Properties predicted by machine learning (not calculations):

With ML-r²SCAN, we obtain for Nb₂Mo₂Si₃ (space group C2/m, monoclinic) a Fermi-surface rms average of vF of 3.25 ×10⁵ m/s.
With ML-r2SCAN+rVV10, we obtain for Pu₄Mg₂Ag₃As₈Pd₃ (space group I4/mmm, tetragonal) a universal anisotropy factor AU of 0.29.
With ML-r2SCAN shifted to the HSE06 gap, we obtain for ZrPtO₄ (space group Fmmm, orthorhombic) a static electronic birefringence of 0.179.
Calculations on Cu₂BeCr₄S₈ (space group R-3m, rhombohedral) with ML-r2SCAN and HSE06 yield a lattice contribution to the static dielectric constant of 3.40.
Calculations on HoNbO4 (space group C2/c) with ML-r²SCAN yield a stiffness coefficient c13 of 125 GPa.
Calculations on La₄Au₂O (space group I4/mmm, tetragonal) with ML-r²SCAN yield a Poisson ratio (ν) of 0.362.
With ML-r2SCAN+rVV10, we obtain for BaSrCa2O4 (space group P2/m) a phonon contribution to the Helmholtz free energy (T = 1000 K) of -311 meV atom⁻¹.
With ML-r²SCAN, we obtain for RbScP₂O₇ (space group P2₁, monoclinic) an estimated direct band gap of 5.60 eV.
With ML-r²SCAN, we obtain for CaCdPb (space group P-62m, hexagonal) a reflection dip wavelength λ_dip of 509 nm.
With ML-r2SCAN+rVV10 with HSE06 band edges, we obtain for AlP(110) on a BaS(100) substrate an Ec(film) - Ec(substrate) of 0.00 eV.
With ML-r²SCAN, we obtain for Cu₅Pt₂Al (space group Pbam, orthorhombic) a bandwidth of hyperbolic dispersion of 0.000 eV.
With ML-r²SCAN, we obtain for Ti5IrAl4 (space group P4/mmm) an Im ε_inter at ħω = 0.5 eV of 62.
Calculations on V₆Mg₅Ge (space group Cmmm, orthorhombic) with ML-r²SCAN yield a logarithmic volume derivative of the magnetic moment of 1.62.
With ML-r²SCAN, we obtain for Ti₆Mo₅Ru (space group Cmmm, orthorhombic) a product of resistivity and mean free path of 6.15 ×10⁻¹⁶ Ω m².
With ML-r²SCAN, we obtain for Y₆NiSi₂Se₁₄ (space group P3, trigonal) (at 300 K) a lattice thermal conductivity at a grain size of 100 nm of 0.84 W m-1 K-1.
With ML-r²SCAN, we obtain for FeCo₂GeRh₂Se₈ (space group P3m1, trigonal) a stiffness coefficient c44 of 36.6 GPa.
Calculations on BaAl₂In₃Te₆P₃ (space group C2/m, monoclinic) with ML-r²SCAN yield an infrared intensity IIR of the strongest IR-active phonon of 709 km/mol.
With ML-r2SCAN+U shifted to the HSE06 gap, we obtain for Ac₂MgO₄ (space group I4/mmm, tetragonal) an estimated absorption threshold measured from the band-gap energy of 1.008 eV.
With ML-r²SCAN, we obtain for Y₂RuPd₃ (space group Pmm2, orthorhombic) an avg. Im ε_inter for λ from 800 to 2500 nm of 35.4.
With ML-r²SCAN, we obtain for Ca₃V₂O₈ (space group Cmce, orthorhombic) a zone-center wavenumber νLO of the highest longitudinal mode of 945 1/cm.
Calculations on YInTe₃ (space group R3, rhombohedral) with ML-r2SCAN shifted to the HSE06 gap yield a refractive index at a wavelength of 589 nm of 3.79.
Calculations on HfInRh (space group Pmm2, orthorhombic) with ML-r²SCAN yield a bandwidth of hyperbolic dispersion of 0.000 eV.
Calculations on Ca₂IrZn₃Tm₄ (space group Cm, monoclinic) with ML-r²SCAN yield an Im ε_inter at ħω = 0.75 eV of 50.8.
With ML-HSE, we obtain for CsK₂SnF₈ (space group P2/m, monoclinic) an estimated direct band gap of 4.79 eV.